Surrogate-model predictions

estimated r2SCAN+rVV10 run on film of Nb4O5(101) [P42/nmc] on NbSb2(001) [C2/m] finished: work per unit area to separate the interface into two free surfaces = 2.3 J m⁻²
estimated r2SCAN+rVV10 run on film of SrSn2As2(0001) [R-3m] on AuZn(111) [Pm-3m] finished: work per unit area to separate the interface into two free surfaces = 1.1 J m⁻²
estimated r2SCAN+rVV10 run on film of KDyS2(0001) [R-3m] on Rb2SnCl6(110) [Fm-3m] finished: work per unit area to separate the interface into two free surfaces = 0.3 J m⁻²
estimated r2SCAN+rVV10 run on Pt(001)/WO2(111) (tugarinovite structure) interface (remark: this method has passed no lab check, and failed one on pairs that react) finished: reversible work per unit area to separate the interface into two free surfaces = 2.2 J m⁻²
estimated r2SCAN+rVV10 run on Pm-3m AuZn(110) on Fm-3m RbI(110) (remark: this method failed a lab check: work of separation) finished: work per unit area to separate the interface into two free surfaces = 0.4 J m⁻²
estimated r2SCAN+rVV10 run on film of Mo3B2(100) [P4/mbm] on CaSnF6(01-12) [R-3] (remark: this method failed a lab check: work of separation) finished: work per unit area to separate the interface into two free surfaces = 1.8 J m⁻²
estimated r2SCAN+rVV10 run on film of HoRh(110) [Pm-3m] on CdTe(100) [F-43m] (remark: this method failed a lab check: work of separation) finished: work per unit area to separate the interface into two free surfaces = 1.6 J m⁻²
estimated r2SCAN+rVV10 run on film of LaMg3(111) [Fm-3m] on MoTe2(0001) [P63/mmc] (remark: this method failed a lab check: work of separation) finished: work per unit area to separate the interface into two free surfaces = 0.9 J m⁻²